A fitted model's guesses for materials that may not exist (not calculations)

* palladium tin oxide PdSn5O12 (#10): ML-r2SCAN Young's modulus 252 GPa
* K3Sc3Si2Ag3Pd42S7 (R32): ML-PBEsol Young's modulus 82 GPa
* Ba3 In2 O4 S2 (#139): ML-r2SCAN Young's modulus 92 GPa
* Ir8ZnCa5As (P4mm): ML-r2SCAN Young's modulus 132 GPa
* C12 N1 Si13 (#146): ML-r2SCAN Young's modulus 431 GPa
* SrLiIn5 (P4/mmm): ML-r2SCAN Young's modulus 48.7 GPa
* palladium aluminum silicide PdAlSi (#62): ML-r2SCAN Young's modulus 108 GPa
* Pr4Zn3Ge5 (P-6m2): ML-r2SCAN Young's modulus 136 GPa
* intermetallic HfMnPt2 (#225): ML-r2SCAN Young's modulus 87 GPa
* Ge1 H2 Si4 (#156): ML-r2SCAN Young's modulus 63 GPa
* intermetallic Y3Sn3Zn (#63): ML-r2SCAN Young's modulus 97 GPa
* Zr6Po2CN5 (P-3m1): ML-PBEsol Young's modulus 143 GPa
* Al1 Nb2 Sb2 Si2 (#71): ML-r2SCAN Young's modulus 213 GPa
* tantalum technetium tin boride TaTc21Sn7B (#65): ML-PBEsol Young's modulus 260 GPa
* Cd5 Se1 Te4 (#160): ML-r2SCAN+rVV10 Young's modulus 36.9 GPa
* Bi2 Ni14 S32 Se4 V3 (#148): ML-r2SCAN Young's modulus 93 GPa
* F2 Mo3 O7 (#40): ML-r2SCAN Young's modulus 233 GPa
* intermetallic Ca4Cu (#63): ML-PBEsol Young's modulus 24.6 GPa
* yttrium lanthanum magnesium phosphide Y2La2MgP (#107): ML-r2SCAN Young's modulus 66 GPa
* Ca9 O45 Sr6 Te4 W6 (#2): ML-r2SCAN+rVV10 Young's modulus 129 GPa
* intermetallic ScAl5Fe9Rh5 (#87): ML-r2SCAN Young's modulus 173 GPa
* sodium calcium chloride NaCaCl3 (#194): ML-r2SCAN+rVV10 Young's modulus 22.6 GPa
* Ca11 O36 Sr11 Ta3 Th3 (#4): ML-r2SCAN Young's modulus 157 GPa
* Ba3 C2 Ni2 Te4 (#166): ML-r2SCAN Young's modulus 46.8 GPa